# Machine-learning estimates for possibly hypothetical materials

Mo2SbS2 [C2/m, No. 12] by ML-r2SCAN+rVV10 -> shear modulus G 53 GPa
BaSi7P10 [P1], La on Ba's site by ML-r2SCAN with HSE06 band edges (remark: further charges may be stable) -> transition level ε(+/0) measured from the VBM 1.30 eV
Ta(110) on a CaWO4(001) substrate by ML-r2SCAN+rVV10 with HSE06 band edges -> E_c − E_F at the interface 1.18 eV
Ca3(AsO4)2 [P21/c], Se on As's site by ML-HSE06 (remark: further charges may be stable) -> transition level ε(+/0) measured from the VBM 3.93 eV
a-Sb7Se18Si28Te47 by an ML model of a learned potential -> density 4.17 g/cm3
Zr2CoSi2 [C2/m], Co and Si on each other's sites, charge: 0 by ML-r2SCAN -> E_f (close antisite pair) 2.19 eV
I4/mmm Ca2ZnN2(001) with a Fm-3m GeTe(110) overlayer by ML-r2SCAN+rVV10 (remark: this method failed a lab check) -> ideal work of separation 0.70 J/m²
Cd3MnTe4 [I-42m, No. 121], (001) surface by ML-r2SCAN -> ionization energy 5.47 eV
iridium containing dissolved chromium at 450 kelvin by ML-r2SCAN -> intergranular segregation free energy -0.13 eV
Fm-3m NaBr(100) with an Imm2 Cu2SnTe3(010) overlayer by ML-r2SCAN+rVV10 (remark: this method failed a lab check) -> ideal work of separation 0.15 J/m²
In0.5625Ga0.4375As0.875P0.125/ZnxMg1−xSe (x = 0.5) interface grown on InAs(110) by ML-HSE06 + spin-orbit coupling (remark: this method failed a lab check) -> valence band discontinuity ΔE_v (positive if higher in In0.5625Ga0.4375As0.875P0.125) 1.22 eV
Ta2Pt3Se8 [Pbam], Ti on Ta's site by ML-r2SCAN with HSE06 band edges (remark: further charges may be stable) -> transition level ε(0/-) measured from the VBM 0.18 eV
barium difluoride (BaF2) [Fm-3m, No. 225], substitutional Te impurity at the F site by ML-r2SCAN with HSE06 band edges (remark: further charges may be stable) -> transition level ε(+/0) measured from the VBM 3.78 eV
Ga2MgMoO6 [I4_1md, No. 109] by ML-r2SCAN+U and HSE06 -> static relative permittivity 17.3
Ce2SF4 [I4_122, No. 98] by ML-r2SCAN+U (remark: without LO-TO splitting) -> ω_max(Γ) 410 cm⁻¹
a-Nd0.9Y0.1O1.29N0.14–GaN interface by ML-r2SCAN with hybrid band edges (remark: a learned potential made the glass; this method failed a lab check; 4f levels left out) -> conduction band discontinuity (Nd0.9Y0.1O1.29N0.14 relative to GaN) 1.09 eV
Nb5W4Rh [P4/mmm, No. 123] by ML-HSE06 -> predicted energy gap 0.00 eV
copper thiocyanate (CuSCN) [R3m, No. 160], H at an interstitial site by ML-DD-RSH-CAM (remark: further charges may be stable) -> transition level ε(0/-) measured from the VBM 2.05 eV
SGe7 [P-43m] by ML-r2SCAN+rVV10 -> predicted energy gap 0.06 eV
Tm3Ag3Sb4 [I-43d, No. 220] by ML-HSE06 (remark: 4f levels left out) -> predicted energy gap 0.90 eV
K7Tb2PbI3Br12 [C2/c, No. 15] by ML-r2SCAN+rVV10 -> m_h 4.8 m_0
Y2In9AsP12 [P-43m, No. 215] by ML-r2SCAN -> shear modulus G 26.6 GPa
Pb2LaCl2F5 [C2/m] by ML-r2SCAN+rVV10 (remark: without LO-TO splitting) -> ω_max(Γ) 401 cm⁻¹
CdAgSeF [P4/nmm, No. 129], neutral F vacancy, F-rich by ML-r2SCAN -> E_f 4.15 eV